Estimates for ideal, clean interfaces

film of hexagonal InGaO₃(0001) on cubic BeS(111)A | ML-estimated r2SCAN+rVV10 | ideal work of separation (W_sep): 2.26 J/m²
film of orthorhombic ZrSi(001) on tetragonal SrMoO₄(112) | ML-estimated r2SCAN+rVV10 (remark: this method failed a lab check: work of separation) | ideal work of separation (W_sep): 1.1 J/m²
film of orthorhombic Y₄C₅(100) on fcc Rh(100) | ML-estimated r2SCAN+rVV10 | ideal work of separation (W_sep): 2.86 J/m²
Fd-3m LuIr2(100) on P-4m2 Si3Ge(112) [diamond structure (110)] | ML-estimated r2SCAN+rVV10 (remark: this method failed a lab check: work of separation) | ideal work of separation (W_sep): 3.59 J/m²
film of palmierite-type Ba₃V₂O₈(0001) on hexagonal InGaO₃(0001) | ML-estimated r2SCAN+rVV10 | ideal work of separation (W_sep): 0.49 J/m²
Rh(111) on a RuB₂(210) substrate | ML-estimated r2SCAN+rVV10 (remark: this method has passed no lab check, and failed one on pairs that react) | separation work: 4.26 J/m²
film of cubic TbHg(110) on monoclinic TiO(001) | ML-estimated r2SCAN+rVV10 | ideal work of separation (W_sep): 2.48 J/m²
film of hcp Lu(0001) on cubic CsAu(110) | ML-estimated r2SCAN+rVV10 (remark: this method failed a lab check: work of separation) | ideal work of separation (W_sep): 1.53 J/m²
film of hexagonal V₂AlC(0001) on spinel Co₃O₄(111) | ML-estimated r2SCAN+rVV10 (remark: this method failed a lab check: work of separation) | ideal work of separation (W_sep): 4.59 J/m²
film of monoclinic LaTaO₄(100) on orthorhombic BaZnF₄(110) | ML-estimated r2SCAN+rVV10 | ideal work of separation (W_sep): 1.49 J/m²
film of cubic YPd₃(111) on orthorhombic TiGe₂(010) | ML-estimated r2SCAN+rVV10 | ideal work of separation (W_sep): 2.68 J/m²
film of trigonal IrGe₄(101̄1) on C15 NdMg₂(100) | ML-estimated r2SCAN+rVV10 | ideal work of separation (W_sep): 2.45 J/m²
film of zinc-blende BeTe(110) on orthorhombic InGaN₂(010) [wurtzite (10-10)] | ML-estimated r2SCAN+rVV10 | ideal work of separation (W_sep): 1.95 J/m²
film of trigonal Li₂ZrF₆(101̄1) on trigonal MgBr₂(0001) | ML-estimated r2SCAN+rVV10 | ideal work of separation (W_sep): 0.15 J/m²
Pm-3m Mg3NF3(100) on P213 ZrOS(100) | ML-estimated r2SCAN+rVV10 | ideal work of separation (W_sep): 1.8 J/m²
film of tetragonal TiH₂(112) on cubic NbC(100) | ML-estimated r2SCAN+rVV10 | ideal work of separation (W_sep): 2.16 J/m²
film of orthorhombic P(010) on cubic SrS(100) | ML-estimated r2SCAN+rVV10 | ideal work of separation (W_sep): 0.51 J/m²
film of hexagonal Cr₂AlC(0001) on cubic FeNi₃(100) | ML-estimated r2SCAN+rVV10 | ideal work of separation (W_sep): 6.15 J/m²
film of tetragonal YB₄(100) on trigonal SrZn₂P₂(0001) | ML-estimated r2SCAN+rVV10 (remark: this method failed a lab check: work of separation) | ideal work of separation (W_sep): 2.11 J/m²
P4132 Ta3Al2C(100) on I4/mcm Ba3SiO5(001) | ML-estimated r2SCAN+rVV10 (remark: this method failed a lab check: work of separation) | ideal work of separation (W_sep): 1.91 J/m²
Pm-3m YZn(100) on Pm-3m TbHg(111) | ML-estimated r2SCAN+rVV10 | ideal work of separation (W_sep): 2.46 J/m²
Pm-3m HoMg(100) on Fm-3m NaCl(110) | ML-estimated r2SCAN+rVV10 (remark: this method failed a lab check: work of separation) | ideal work of separation (W_sep): 0.71 J/m²
P-3m1 Sb2Te(0001) on Fm-3m Pt(111) | ML-estimated r2SCAN+rVV10 | ideal work of separation (W_sep): 2.1 J/m²
film of hexagonal AcCl₃(101̄0) on trigonal Mg₄Ta₂O₉(0001) | ML-estimated r2SCAN+rVV10 | ideal work of separation (W_sep): 0.29 J/m²
film of tetragonal BaHI(001) on orthorhombic ScAlN₂(110) [wurtzite (10-10)] | ML-estimated r2SCAN+rVV10 | ideal work of separation (W_sep): 0.62 J/m²
film of tetragonal CuAu(101) on α-Ga(111) | ML-estimated r2SCAN+rVV10 | ideal work of separation (W_sep): 2.12 J/m²
I4/m Hf5Te4(110) on P-3m1 Ag2F(10-10) | ML-estimated r2SCAN+rVV10 | ideal work of separation (W_sep): 1.61 J/m²
film of tetragonal Hf₃Ge₂(100) on rhombohedral Ni₃C(112̄3) | ML-estimated r2SCAN+rVV10 | ideal work of separation (W_sep): 4.41 J/m²
film of monoclinic Ni₃Sn₄(001) on α-Pt₂Si(101) | ML-estimated r2SCAN+rVV10 | ideal work of separation (W_sep): 2.3 J/m²
film of orthorhombic ScGe(111) on A-type Nd₂O₃(0001) | ML-estimated r2SCAN+rVV10 (remark: this method failed a lab check: work of separation) | ideal work of separation (W_sep): 1.34 J/m²
film of hexagonal ScB₂(0001) on hexagonal CaIn₂P₂(0001) | ML-estimated r2SCAN+rVV10 (remark: this method failed a lab check: work of separation) | ideal work of separation (W_sep): 2.52 J/m²
film of hexagonal NiSb(0001) on hexagonal Ti(0001) | ML-estimated r2SCAN+rVV10 | ideal work of separation (W_sep): 4.35 J/m²